Estimates, from a fitted model

Columns: ML-estimated elastic constant C44 [GPa]; ML-estimated melting point [K]; ML-estimated highest zone-centre phonon frequency [cm⁻¹]; ML-estimated thermal conductivity [W m⁻¹ K⁻¹]; ML-estimated Young's modulus [GPa]
MoC, 246, 2913, 591, 130, 546
K<sub>3</sub>YO<sub>3</sub>, 18.2, 1341, 481, 2.15, 54
Gd<sub>3</sub>Sn<sub>8</sub>, 34.5, 1270, 156, 18.0, 65
SrLi<sub>2</sub>, 6.1, 547, 274, 31.0, 11
Fm-3m Ag<sub>0.8</sub>Zn<sub>0.2</sub>, 48.1, 1041, 170, 200, 79
Mg<sub>0.29</sub>Fe<sub>0.71</sub>O, 69, 1811, 485, 6.1, 170
LiNiBr<sub>3</sub>, 5.6, 836, 322, 1.48, 27
ordered K<sub>0.5</sub>Cs<sub>0.5</sub>Br, 4.49, 908, 109, 1.22, 18
Ni<sub>0.98</sub>In<sub>0.02</sub>, 120, 1669, 297, 119, 210
Al<sub>23</sub>Mn<sub>23</sub>Fe<sub>54</sub>, 145, 1620, 339, 11.0, 210
NiAu<sub>3</sub>, 58, 1238, 189, 94, 100
V<sub>0.95</sub>Cr<sub>0.05</sub>, 34.4, 2043, 289, 28.4, 110
MnAlCu1.9Pt0.1, 95, 1319, 290, 44.5, 130
R-3m Nb<sub>4.24</sub>Co<sub>8.76</sub>, 115, 1768, 358, 17.2, 290
Mg<sub>3</sub>Y<sub>2</sub>Si<sub>3</sub>O<sub>12</sub>, 76, 1965, 1003, 4.26, 190
Sm<sub>2</sub>MgO<sub>4</sub>, 84, 2257, 622, 3.02, 200
LuNi<sub>2</sub>B<sub>2</sub>Si, 84, 1846, 745, 20.4, 220
Ti<sub>0.6</sub>Mn<sub>0.4</sub>As, 75, 1532, 294, 5.7, 160
CuC, 19.6, 1187, 1290, 20.2, 130
ScC<sub>2</sub>, 18.7, 2267, 1642, 56, 150
CsBaF<sub>3</sub>, 13.8, 1282, 265, 1.55, 42
Zn<sub>2.43</sub>Fe<sub>0.47</sub>Ca<sub>0.12</sub>Al<sub>1.38</sub>B<sub>0.6</sub>Si<sub>3</sub>O<sub>12</sub>, 53, 1593, 1155, 3.01, 160
Ni<sub>2</sub>AsO, 42.0, 1353, 447, 13.7, 120
Sc<sub>6</sub>B<sub>23</sub>, 121, 2900, 1174, 55, 370